Machine-learning estimates, not calculations

ML-estimated r2SCAN+rVV10 run on hexagonal Ti2AlN(0001) grown on cubic ThP(100) finished: work of separation = 2.93 J/m²
ML-estimated r2SCAN+rVV10 run on cubic Co2FeAl(111) grown on tetragonal PtS(101) (remark: this method failed a lab check: work of separation) finished: work of separation = 2.81 J/m²
ML-estimated r2SCAN+rVV10 run on cubic Si(111) grown on orthorhombic BaAu2P4(001) finished: work of separation = 2.12 J/m²
ML-estimated r2SCAN+rVV10 run on tetragonal Hf2Si(001) grown on cubic ZrN(100) finished: work of separation = 3.28 J/m²
ML-estimated r2SCAN+rVV10 run on cubic Co(100) grown on hexagonal PtSb(10-10) finished: work of separation = 2.32 J/m²
ML-estimated r2SCAN+rVV10 run on cubic Co2FeAl(110) grown on orthorhombic Nb3B4(001) finished: work of separation = 4.33 J/m²
ML-estimated r2SCAN+rVV10 run on Cr(110) on MgF2(110) (rutile structure) (remark: this method failed a lab check: a work of adhesion's change between two substrates) finished: work of separation = 0.84 J/m²
ML-estimated r2SCAN+rVV10 run on Cmc21 Gd3GaO6(110) on Pnma GeS(100) finished: work of separation = 0.46 J/m²
ML-estimated r2SCAN+rVV10 run on Pm-3m LaCd(111) on R3m MoS2(0001) (remark: this method failed a lab check: work of separation) finished: work of separation = 1.3 J/m²
ML-estimated r2SCAN+rVV10 run on Immm Nb3B4(001) on P42/mnm MgSb2O6(001) (remark: this method failed a lab check: work of separation) finished: work of separation = 4.78 J/m²
ML-estimated r2SCAN+rVV10 run on cubic CaSe(100) grown on cubic IrP3(100) finished: work of separation = 0.46 J/m²
ML-estimated r2SCAN+rVV10 run on R-3c NdAlO3(11-20) on P21 HfZrO4(001) [ferroelectric hafnia (100)] finished: work of separation = 2.12 J/m²
ML-estimated r2SCAN+rVV10 run on orthorhombic BaPdS2(010) grown on orthorhombic BaGeO3(001) finished: work of separation = 0.79 J/m²
ML-estimated r2SCAN+rVV10 run on orthorhombic DyCl3(001) grown on cubic InAs(110) finished: work of separation = 0.25 J/m²
ML-estimated r2SCAN+rVV10 run on P63/mmc Zr(10-11) on Pm-3m TiRu(110) finished: work of separation = 4.15 J/m²
ML-estimated r2SCAN+rVV10 run on orthorhombic HfSi(110) grown on cubic La2Zr2O7(110) (remark: this method failed a lab check: work of separation) finished: work of separation = 1.19 J/m²